Learned estimates of DFT results for known or invented materials (not simulated directly)

| compound | symmetry | system | method | result |
|---|---|---|---|---|
| Cs4As2O5 | Cm, No. 8 | - | ML-r²SCAN | average lattice thermal conductivity κ_L at 300 K without isotope scattering (Boltzmann transport equation, r2SCAN) 0.56 W/m-K |
| MgMn4O8 | P-1, No. 2 | 300 K | ML-r²SCAN+U+rVV10 | κ_L (isotopically pure) 14.5 W/m-K |
| Mn2ZrO6 | C2/m, No. 12 | 300 K | ML-r²SCAN+U | κ_L (isotopically pure) 19.3 W/m-K |
| orthorhombic NdCrO3 | - | 300 K | ML-r²SCAN | κ_L (isotopically pure) 8.8 W/m-K |
| orthorhombic perovskite ErAlO3 | - | 300 K | ML-r²SCAN | κ_L (isotopically pure) 11.1 W/m-K |
| Ca2GaTaO6 | R3, No. 146 | 300 K | ML-r²SCAN | κ_L (isotopically pure) 4.4 W/m-K |
| KCa3Pb3Cl13 | R3, No. 146 | 300 K | ML-r²SCAN | κ_L (isotopically pure) 0.45 W/m-K |
| InAl2CON | R-3m, No. 166 | - | ML-r²SCAN | average lattice thermal conductivity κ_L at 300 K without isotope scattering (Boltzmann transport equation, r2SCAN) 39 W/m-K |
| MgAs2O4 | P4_2/mbc, No. 135 | 300 K | ML-r²SCAN+U | κ_L (isotopically pure) 7.4 W/m-K |
| YWN3 | R3c, No. 161 | 300 K | ML-r²SCAN | κ_L (isotopically pure) 8.0 W/m-K |
| Ca2Si | Pnma, No. 62 | 300 K | ML-r²SCAN | κ_L (isotopically pure) 2.37 W/m-K |
| ScGaSiO5 | P4mm, No. 99 | 300 K | ML-r²SCAN | κ_L (isotopically pure) 8.9 W/m-K |
| Bi3ScS6 | P2_1/m, No. 11 | - | ML-r²SCAN+rVV10 | average lattice thermal conductivity κ_L at 300 K without isotope scattering (Boltzmann transport equation, r2SCAN) 1.02 W/m-K |
| CuHg2InS4 | I-42m | temperature: 300 | ML-r²SCAN | average lattice thermal conductivity κ_L at 300 K without isotope scattering (Boltzmann transport equation, r2SCAN) 1.23 W/m-K |
| AgCuFeCrO4 | P2/m, No. 10 | 300 K | ML-r²SCAN+U | κ_L (isotopically pure) 26.2 W/m-K |
| ScTmO3 | Pnma, No. 62 | - | ML-r²SCAN | average lattice thermal conductivity κ_L at 300 K without isotope scattering (Boltzmann transport equation, r2SCAN) 3.16 W/m-K |